The numbers that follow are not calculations or measurements: all are machine-learned estimates of what the specified method would give. Some random noise has been added.

Based on ML-HSE06, the pair binding energy (energy of the isolated neutral defects minus that of the neutral pair) for N occupying one Ge site and the Si_Ge substitutional defect on neighbouring sites in germanium is estimated at about 0.2 eV.
We consider B at an interstitial site at the plane of contact between amorphous Zr0.9Y0.1O1.95 and Si(001) (remark: an idealized interface; a learned potential made the glass), for which the ML-r2SCAN minimum segregation energy (interface minus semiconductor interior, at the most favourable site) is about -2.9 eV.
Entry for a complex of W substituting for Ce and the Ru interstitial at nearest-neighbour separation in CeO2 (Fm-3m): ML-HSE06 pair binding energy (neutral charge states, negative if unbound) = 2.22 eV.
The entry for a defect pair in rutile GeO2 with the Ti interstitial next to substitutional Pd on the Ge site records the ML-HSE06 defect binding energy (pair and separate parts all uncharged, positive means bound) as about 3.5 eV.
For one Sc atom in an interstitial position at the interface of Si(001) with an overlayer of Hf (remark: an idealized interface), the ML-r2SCAN best-site segregation energy is -1.95 eV.
This section concerns a monovacancy with two Te and two Mg substituted in its first shell in germanium, whose total binding energy (energy released on assembling the neutral cluster from isolated neutral defects) in ML-HSE06 is 7.0 eV.
The short answer is that the ML-r2SCAN best-site segregation energy (interface minus semiconductor interior) for B at a site normally held by Si where Pt2Si (ThH2 type) meets SiGe(110) (remark: an idealized interface) is 0.7 eV.
Property: binding energy (drop in energy from two distant neutral defects to one neutral pair); system: the Si monovacancy and a single vanadium interstitial on neighbouring sites in SiGe, ordered as zinc blende (the real alloy is random); ML-HSE06 value: about 2.92 eV.
As for the Al(111)/rutile-type SnO2(110) stack with an amount of B equivalent to 0.17 ML between the layers (remark: not checked against measurements), the relaxed work of separation (impurity left on the energetically preferred surface) with ML-r2SCAN comes out at 1.4 J/m².
If you need the film-substrate work of separation (including relaxation, with the impurity remaining on the surface where it is more stable) for In(101) on Hf-ended orthorhombic perovskite-type SrHfO3(101) with 3.0 O atoms per square nanometre between them (remark: not checked against measurements), ML-r2SCAN gives about 1.15 J/m2.
ML-HSE06 puts the pair binding energy (neutral charge states, negative if unbound) for a single Na interstitial as a nearest neighbour of the As-on-Sn substitution in SnO (P4/nmm) at 0.4 eV.
Going by ML-r2SCAN, the relaxed work of separation (cost per unit area of detaching the film, with the impurity on the more favourable face) for CuAu(101) deposited over O at a dose of 6.5e14 cm^-2 on WSi2(101) (molybdenum disilicide structure) (remark: not checked against measurements) should be about 1.2 J/m2.
The ML-HSE06 pair dissociation energy (energy needed to split the neutral pair into isolated neutral defects) for the 1NN complex of Ca occupying one C site with a single vacancy in diamond is 8.27 eV.
ML-HSE06 puts the defect-defect binding energy for substitutional Te on the O site and the Sn_Al substitutional defect on neighbouring sites in θ-Al2O3 (remark: all defects neutral) at -0.4 eV.
Question: For one Cu atom in an interstitial position at the interface between amorphous Sc0.9Si0.1O1.55 and Ge(001) (remark: an idealized interface; a learned potential made the glass), what is the segregation energy per dopant atom in ML-r2SCAN? Answer: -1.1 eV.
If you need the segregation energy (best interface site versus semiconductor bulk, negative values favour pile-up) for Hf5Sn3 (relaxed from COD 1523285) on SiGe(001) with one Sb atom in place of a host Si atom at the interface (remark: an idealized interface), ML-r2SCAN gives about -1.40 eV.
